Estimated by a model fitted to DFT

When Ag migration by the interstitial mechanism in Al2O3 [C2/m] (θ-phase, charge 0) is calculated with surrogate r²SCAN, the migration barrier is 0.19 eV.

We ran surrogate r²SCAN on diffusion of interstitial Mo in beryllium oxide (BeO) [P63mc] (wurtzite, q = +3) and found that its migration barrier is 2.24 eV.

We ran ML-r²SCAN on diffusion of interstitial vanadium in zirconia (ZrO2) [P42/nmc] (tetragonal, q = +5) and found that its migration barrier is 2.57 eV.

We ran surrogate r²SCAN on S migration by the interstitial mechanism in La2O3 [P-3m1] (hexagonal, charge 0) and found that its migration barrier is 0.89 eV.

When diffusion of interstitial Ti in zinc sulfide (ZnS) [F-43m] (zinc-blende, q = 0) is calculated with ML-r²SCAN, the migration barrier is 1.12 eV.

When diffusion of interstitial Mg in gallium arsenide (GaAs) [F-43m] (zinc-blende, q = 0) is calculated with ML-estimated r²SCAN, the migration barrier is 1.17 eV.

When diffusion of interstitial In in lanthanum aluminate (LaAlO3) [R-3c] (rhombohedral, q = +3) is calculated with ML-predicted r²SCAN, the migration barrier is 1.29 eV.

When diffusion of interstitial Ta in aluminum nitride (AlN) [P63mc] (wurtzite, q = +3) is calculated with estimated r²SCAN, the migration barrier is 1.92 eV.

We ran surrogate r²SCAN on Ar migration by the interstitial mechanism in Cu2O [Pn-3m] (cuprite, charge 0) and found that its migration barrier is 0.33 eV.

We ran ML-estimated r²SCAN on diffusion of interstitial As in lithium tantalate (LiTaO3) [R3c] (rhombohedral, q = +3) and found that its migration barrier is 1.75 eV.

We ran ML-predicted HSE on diffusion of interstitial Co in gallium oxide (Ga2O3) [C2/m] (β-phase, q = 0) and found that its migration barrier is 0.1 eV.

We ran surrogate HSE on diffusion of interstitial Sb in silicon nitride (Si3N4) [P63/m] (β-phase, q = -1) and found that its migration barrier is 0.34 eV.

We ran estimated r²SCAN on diffusion of the Sn_C-Vac_C complex in silicon carbide (SiC) [P63mc] (4H, q = -2) and found that its migration barrier is 4.64 eV.

We ran ML-predicted r²SCAN on Pd migration by the interstitial mechanism in BN [F-43m] (zinc-blende, charge 0) and found that its migration barrier is 1.49 eV.

When Ta migration by the interstitial mechanism in GaP [F-43m] (zinc-blende, charge +4) is calculated with ML-r²SCAN, the migration barrier is 2.14 eV.

We ran ML-estimated HSE on diffusion of the Mo_Zn-Vac_Zn complex in zinc selenide (ZnSe) [F-43m] (zinc-blende, q = +2) and found that its migration barrier is 1.92 eV.

When diffusion of interstitial P in hafnium oxide (HfO2) [P21/c] (monoclinic, q = +3) is calculated with ML-r²SCAN, the migration barrier is 2.51 eV.

We ran ML-r²SCAN on diffusion of the Cd_Ga-Vac_Ga complex in gallium antimonide (GaSb) [F-43m] (zinc-blende, q = -4) and found that its migration barrier is 1.94 eV.

We ran ML-estimated r²SCAN on O migration by the vacancy mechanism in Ta [Im-3m] (bcc, on Ta's site, paired with a vacancy of Ta) and found that its migration barrier is 0.98 eV.

We ran ML-r²SCAN on diffusion of interstitial Mn in disilicon dinitride oxide (Si2N2O) [Cmc21] (orthorhombic, q = +1) and found that its migration barrier is 0.35 eV.

When diffusion of the Ga_Pt-Vac_Pt complex in platinum (Pt) [Fm-3m] (fcc) is calculated with ML-r²SCAN, the migration barrier is 1.22 eV.

We ran surrogate r²SCAN on N-vacancy-assisted migration of N-site Ag in rock-salt zirconium mononitride [Fm-3m, no. 225] and found that its migration barrier is 4 eV.

When Mn migration by the interstitial mechanism in HfZrO4 [Pc] (ordered ferroelectric, charge +3) is calculated with surrogate HSE, the migration barrier is 2.17 eV.

We ran ML-estimated r²SCAN on diffusion of interstitial Br in zinc telluride (ZnTe) [F-43m] (zinc-blende, q = +1) and found that its migration barrier is 0.66 eV.

We ran ML-estimated r²SCAN on diffusion of interstitial Br in tin monoxide (SnO) [P4/nmm] (tetragonal, q = -1) and found that its migration barrier is 0.27 eV.

We ran surrogate r²SCAN on W migration by the interstitial mechanism in Y3Al5O12 [Ia-3d] (garnet, charge 0) and found that its migration barrier is 1.26 eV.

When diffusion of the As_O-Vac_O complex in magnesium oxide (MgO) [Fm-3m] (rock-salt, q = +1) is calculated with ML-HSE, the migration barrier is 3.13 eV.

We ran ML-predicted r²SCAN on diffusion of the S_Ti-Vac_Ti complex in titanium disilicide (TiSi2) [Fddd] (C54) and found that its migration barrier is 3.82 eV.

We ran ML-r²SCAN on diffusion of interstitial Au in gallium nitride (GaN) [P63mc] (wurtzite, q = -1) and found that its migration barrier is 0.85 eV.

We ran surrogate HSE on diffusion of interstitial Sc in titanium dioxide (TiO2) [P42/mnm] (rutile, q = +3) and found that its migration barrier is 0.81 eV.

We ran ML-predicted r²SCAN on diffusion of the In_Si-Vac_Si complex in nickel disilicide (NiSi2) [Fm-3m] (fluorite-type) and found that its migration barrier is 2.18 eV.

We ran ML-predicted r²SCAN on diffusion of the W_Si-Vac_Si complex in nickel monosilicide (NiSi) [Pnma] (orthorhombic) and found that its migration barrier is 1.91 eV.